# Surrogate-model predictions for materials that may not exist

Calculations on a Sr(111)/Mo2N(101) (anti-anatase structure) stack with ML-r2SCAN+rVV10 (remark: this method failed a lab check) yield an interfacial work of separation of 2.02 J/m².

With ML-r2SCAN+rVV10, we obtain for an Au(001)/RuB2(210) (ruthenium diboride structure) stack (remark: this method failed a lab check) an interfacial work of separation of 2.70 J/m².

Calculations on a W(110)/LiNbO3(11−20) (lithium niobate structure) stack with ML-r2SCAN+rVV10 (remark: this method failed a lab check) yield an interfacial work of separation of 2.18 J/m².

Calculations on Ni(111) on WO2(100) (tugarinovite structure) with ML-r2SCAN+rVV10 (remark: this method failed a lab check) yield an interfacial work of separation of 2.14 J/m².

With ML-r2SCAN+rVV10, we obtain for an Al(111)/LiNbO3(11−20) (lithium niobate structure) stack (remark: this method failed a lab check) an interfacial work of separation of 1.15 J/m².

Calculations on a Zn(0001)/AlPO4(10−12) (berlinite structure) stack with ML-r2SCAN+rVV10 (remark: this method failed a lab check) yield an interfacial work of separation of 0.29 J/m².

Calculations on a Ru(0001)/MgF2(101) (rutile structure) stack with ML-r2SCAN+rVV10 (remark: this method failed a lab check) yield an interfacial work of separation of 0.68 J/m².

With ML-r2SCAN+rVV10, we obtain for Pd(001) on TiB(210) (FeB structure) (remark: this method failed a lab check) an interfacial work of separation of 4.76 J/m².

With ML-r2SCAN+rVV10, we obtain for a CuPd(110)/ZrC(110) (rock salt structure) stack (remark: this method failed a lab check) an interfacial work of separation of 3.79 J/m².

Calculations on a Cr(110)/NbC(110) (rock salt structure) stack with ML-r2SCAN+rVV10 (remark: this method failed a lab check) yield an interfacial work of separation of 4.51 J/m².

With ML-r2SCAN+rVV10, we obtain for a Co(0001)/WSi-terminated W5Si3(110) (W5Si3 structure) stack (remark: this method failed a lab check) an interfacial work of separation of 4.61 J/m².

Calculations on a Cd(0001)/Mo2C(110) (ζ-Fe2N structure) stack with ML-r2SCAN+rVV10 (remark: this method failed a lab check) yield an interfacial work of separation of 2.43 J/m².

With ML-r2SCAN+rVV10, we obtain for Cu3Au(111) on WO3(010) (monoclinic tungsten trioxide structure) (remark: this method failed a lab check) an interfacial work of separation of 0.67 J/m².

Calculations on a Ca(111)/Al2O3(01−12) (corundum structure) stack with ML-r2SCAN+rVV10 (remark: this method failed a lab check) yield an interfacial work of separation of 1.46 J/m².

Calculations on Ta(110) on La-ended La2SiO5(010) (X1 oxyorthosilicate structure) with ML-r2SCAN+rVV10 (remark: this method failed a lab check) yield an interfacial work of separation of 1.49 J/m².

Calculations on a Pb(111)/PbWO4(001) (scheelite structure) stack with ML-r2SCAN+rVV10 (remark: this method failed a lab check) yield an interfacial work of separation of 0.35 J/m².